Estimated by a model fitted to DFT

Q: What does estimated HSE06 give for substitutional Si on the O site and W substituting for Hf on neighbouring sites in monoclinic HfO2?
A: The binding energy in the neutral charge state is 2.56 eV.

Task: estimate the ML-estimated HSE06 result for a single Be vacancy as a nearest neighbour of one Cu atom in place of a host Be atom in wurtzite BeO.
Answer: energy gain upon Cu_Be(0) + v_Be(+1) → Cu_Be–v_Be(+1) 0.79 eV

Q: What does ML-estimated HSE06 give for C in place of one Zn atom paired with Ga on the Zn site in wurtzite ZnO?
A: The charge-conserving binding energy for C_Zn(+2) + Ga_Zn(+1) → C_Zn–Ga_Zn(+3) is -0.65 eV.

Task: estimate the ML-HSE06 result for a complex of one Pt atom in place of a host Si atom and Mg substituting for Si at nearest-neighbour separation in diamond cubic Si [Fd-3m].
Answer: complex binding energy for total charge 0 2.18 eV

Q: What does ML-HSE06 give for a nearest-neighbor pair of an extra, interstitial Na atom and a Fe interstitial in diamond-cubic Ge?
A: The fixed-charge binding energy (q = +1) is 0.17 eV.

Task: estimate the ML-estimated HSE06 result for scandium at an aluminum site next to tellurium at a nitrogen site in wurtzite AlN.
Answer: binding energy with the Fermi level at the conduction band's bottom 0.6 eV

Q: What does ML-HSE06 give for a pair made of vanadium in an interstitial position and a calcium substitutional on zirconium in monoclinic zirconia?
A: The E$_{bind}$ (positive if bound) for Ca$_{\mathrm{Zr}}^{-2}$ + vanadium$_{\mathrm{i}}^{+3}$ -> (Ca$_{\mathrm{Zr}}$–vanadium$_{\mathrm{i}}$)$^{+1}$ is 1.78 eV.

Q: What does ML-estimated HSE06 give for Si substituting for Ga beside a C_Sb substitution in zinc-blende GaSb?
A: The binding energy for E_F pinned at the conduction band's bottom is 0.22 eV.